Estimates, from a fitted model

Columns: ML-estimated transverse acoustic velocity [km·s⁻¹]; ML-estimated shear modulus [GPa]; ML-estimated total thermal conductivity [W/(m K)]; ML-estimated atomic volume [Å³]; ML-estimated enthalpy of formation from the elements [eV/atom]
Zr1.12Ir0.784Ga0.196Sb0.9 (F-43m, cubic) 2.4 59 3.07 20.2 -0.92
CeNb10Si2Ni2Mo2 3.1 80 7.9 16.99 -0.31
DySnTe3 1.6 17 1.27 31.8 -0.88
Fe2CdCr4Se9 2.2 29 2.15 20.7 -0.62
AlC9N19Sm6 3.0 37 3.23 13.95 -0.82
LuSbCr 2.1 41 3.23 21.4 -0.58
YP0.3V0.7O4 (I4_1/amd, tetragonal) 3.6 54 7.8 12.89 -3.24